According to ML-r2SCAN+rVV10 with HSE06 band edges, I4/mmm SnF4(001) on I-42d ZnCN2(110) has a valence band step from ZnCN₂ to SnF₄ of -4.4 eV.

At the ML-r2SCAN+rVV10 with HSE06 band edges level, Zn₂SnO₄(100) [spinel (110)] on cubic LaAlO₃(110) shows a valence band step from LaAlO₃ to Zn₂SnO₄ of 0.3 eV.

According to ML-r2SCAN+rVV10 with HSE06 band edges, Fm-3m BaO(100) on Fm-3m TbN(100) (remark: 4f levels left out) has a valence band step from TbN to BaO of -1.7 eV.

At the ML-r2SCAN+rVV10 with HSE06 band edges level, Ia-3 Mg3P2(110) on Cmcm InI(001) shows a valence band step from InI to Mg₃P₂ of -0.6 eV.

At the ML-r2SCAN+rVV10 with HSE06 band edges level, Fm-3m ZrO2(111) on Pmc21 ScAlN2(010) [wurtzite (10-10)] shows a valence band step from ScAlN₂ to ZrO₂ of -1.8 eV.

According to ML-r2SCAN+rVV10 with HSE06 band edges, MgWO₄(010) on Bi₂SiO₅(110) has a valence band step from Bi₂SiO₅ to MgWO₄ of -1.2 eV.

According to ML-r2SCAN+rVV10 with HSE06 band edges, Imma Zn2SnO4(010) [spinel (110)] on P3121 RuO2(10-11) has a valence band step from RuO₂ to Zn₂SnO₄ of -0.5 eV.

At the ML-r2SCAN+rVV10 with HSE06 band edges level, R-3m RbTmS2(10-11) on Fm-3m Cs2SnCl6(111) (remark: 4f levels left out) shows a valence band step from Cs₂SnCl₆ to RbTmS₂ of 2.7 eV.

At the ML-r2SCAN+rVV10 with HSE06 band edges level, Pmc21 ScAlN2(010) [wurtzite (10-10)] on Fm-3m CeO2(111) shows a valence band step from CeO₂ to ScAlN₂ of 1.6 eV.

According to ML-r2SCAN+rVV10 with HSE06 band edges, R-3m RbHoS2(11-20) on C2/c Y2SiO5(10-1) (remark: 4f levels left out) has a valence band step from Y₂SiO₅ to RbHoS₂ of 2.2 eV.

At the ML-r2SCAN+rVV10 with HSE06 band edges level, AuI(001) on CaS(100) shows a valence band step from CaS to AuI of 0.3 eV.

According to ML-r2SCAN+rVV10 with HSE06 band edges, CoAl₂O₄(111) on Si(110), lattice match 4 has a valence band step from Si to CoAl₂O₄ of -2.0 eV.

At the ML-r2SCAN+rVV10 with HSE06 band edges level, SiGe(110) on BiFeO₃(112̄0) shows a valence band step from BiFeO₃ to SiGe of 2.5 eV.

According to ML-r2SCAN+rVV10 with HSE06 band edges, BeO(101̄0) on RbLaO₂(101̄1), lattice match 2 has a valence band step from RbLaO₂ to BeO of -2.9 eV.

At the ML-r2SCAN+rVV10 with HSE06 band edges level, Pnma LaScO3(111) on P63mc BeO(10-10) shows a valence band step from BeO to LaScO₃ of 0.7 eV.

At the ML-r2SCAN+rVV10 with HSE06 band edges level, LaRhO₃(001) on InSb(110) shows a valence band step from InSb to LaRhO₃ of -1.1 eV.

At the ML-r2SCAN+rVV10 with HSE06 band edges level, hexagonal MoTe₂(0001) on PbF₂(111) shows a valence band step from PbF₂ to MoTe₂ of 2.3 eV.

According to ML-r2SCAN+rVV10 with HSE06 band edges, CaO(100) on BaNiF₆(101̄0) has a valence band step from BaNiF₆ to CaO of 2.8 eV.

At the ML-r2SCAN+rVV10 with HSE06 band edges level, ZnV₂O₆(201) on Te(101̄0) shows a valence band step from Te to ZnV₂O₆ of -3.5 eV.

According to ML-r2SCAN+rVV10 with HSE06 band edges, OsAs₂(010) on BaSnO₃(100), lattice match 3 has a valence band step from BaSnO₃ to OsAs₂ of 1.7 eV.

At the ML-r2SCAN+rVV10 with HSE06 band edges level, P42/nmc HfO2(101) on P4/nbm BaAl2Te4(100) shows a valence band step from BaAl₂Te₄ to HfO₂ of -2.6 eV.

According to ML-r2SCAN+rVV10 with HSE06 band edges, Cc Cu2GeSe3(010) on R-3m GaGeTe(0001) has a valence band step from GaGeTe to Cu₂GeSe₃ of -0.4 eV.

At the ML-r2SCAN+rVV10 with HSE06 band edges level, I41/a BaWO4(001) on I-4 ZnAl2Se4(100) shows a valence band step from ZnAl₂Se₄ to BaWO₄ of -1.0 eV.

According to ML-r2SCAN+rVV10 with HSE06 band edges, ZrSe₃(001) on SrS₂(112) has a valence band step from SrS₂ to ZrSe₃ of -0.6 eV.